Machine-learning estimates, not calculations

We ran estimated r2SCAN+rVV10 on cubic LaH2(111) grown on L12 Ni3Si(110) and found that its work of separation is 3.09 J/m². We ran estimated r2SCAN+rVV10 on cubic CdS(100) grown on tetragonal Cu2CdGeSe4(001) and found that its work of separation is 1.13 J/m². We ran estimated r2SCAN+rVV10 on defect chalcopyrite ZnAl2Te4(100) grown on rhombohedral double perovskite Ba2BiSbO6(01-12) and found that its work of separation is 0.37 J/m². We ran estimated r2SCAN+rVV10 on cubic Co2MnSi(110) grown on rhombohedral LaAlO3(10-14) (remark: this method failed a lab check: work of separation) and found that its work of separation is 1.32 J/m². We ran estimated r2SCAN+rVV10 on L12 NbRh3(111) grown on tetragonal CuBSe2(103) (remark: this method failed a lab check: work of separation) and found that its work of separation is 1.88 J/m². We ran estimated r2SCAN+rVV10 on P63/mmc Ta2GaC(0001) on P6/mmm TaB2(10-11) and found that its work of separation is 4.74 J/m². When R-3m MgCN2(01-12) on Fm-3m SrTe(100) is calculated with estimated r2SCAN+rVV10, the work of separation is 0.34 J/m². We ran estimated r2SCAN+rVV10 on B2 PrCd(111) grown on rosiaite-type PbSb2O6(11-20) (remark: this method failed a lab check: work of separation) and found that its work of separation is 3.69 J/m². We ran estimated r2SCAN+rVV10 on P63/mmc MnBi(10-10) on Pm-3m VRh3(110) and found that its work of separation is 3.08 J/m². When trigonal NiTe2(0001) grown on face-centered cubic Ag(111) is calculated with estimated r2SCAN+rVV10, the work of separation is 1.21 J/m². When rhombohedral MgTiO3(01-12) grown on monoclinic HfS3(001) is calculated with estimated r2SCAN+rVV10, the work of separation is 0.4 J/m². We ran estimated r2SCAN+rVV10 on tetragonal Mn2Au(001) grown on NaCl-type PaN(100) and found that its work of separation is 2.51 J/m². When L12 ScRh3(111) grown on TiSi2(010) (Fddd) is calculated with estimated r2SCAN+rVV10, the work of separation is 4.28 J/m². We ran estimated r2SCAN+rVV10 on tetragonal SnO2(101) grown on SnSe(100) (Pnma) and found that its work of separation is 0.61 J/m². We ran estimated r2SCAN+rVV10 on cubic InP(100) grown on hexagonal InN(10-10) and found that its work of separation is 1.61 J/m². When cubic InP(110) grown on monoclinic InTaO4(110) is calculated with estimated r2SCAN+rVV10, the work of separation is 0.8 J/m².